Learned estimates of DFT results for real and hypothetical materials:

ML-r2SCAN gives CsGaCr2O8 (P-3m1) an effective mass of electrons of 4.4 m₀. ML-r2SCAN+rVV10 gives FrCs2Cu3P5 (Cmc21) an effective mass of electrons of 1.13 m₀. ML-r2SCAN predicts that Sc5MgIr3O16 (P-1) has an effective mass of electrons of 7.6 m₀. ML-r2SCAN predicts that SrSmCrRuO6 (P2/c) has an effective mass of electrons of 3.2 m₀. ML-r2SCAN+U gives Cs2MnP4O12 (P21/c) an effective mass of electrons of 0.51 m₀. ML-r2SCAN gives kotoite-type trimagnesium diborate an effective mass of electrons of 0.49 m₀. ML-r2SCAN+rVV10 gives RbDy2Cl7 (Pnma) an effective mass of electrons of 2.05 m₀. ML-r2SCAN gives C8H8K2O8Zn (C2/c) an effective mass of electrons of 6.8 m₀. ML-r2SCAN+rVV10 predicts that C14H14O6 (P-1) has an effective mass of electrons of 4.6 m₀. ML-r2SCAN predicts that Sr6Al10S21 (C2/m) has an effective mass of electrons of 0.82 m₀. ML-r2SCAN gives CaScAl3Ga3S10 (P21) an effective mass of electrons of 3.5 m₀. ML-r2SCAN+rVV10 gives SrHfTeHBr3 (R3m) an effective mass of electrons of 0.98 m₀. ML-r2SCAN gives Ca5Ba2N6 (Pbam) an effective mass of electrons of 1.25 m₀. ML-r2SCAN predicts that Rb3SiH7 (P4/mbm) has an effective mass of electrons of 0.64 m₀. ML-r2SCAN predicts that K6PbSe4 (P21/m) has an effective mass of electrons of 0.97 m₀. ML-r2SCAN+rVV10 gives ordered GaAs0.8P0.2 (P42/mnm) an effective mass of electrons of 0.151 m₀.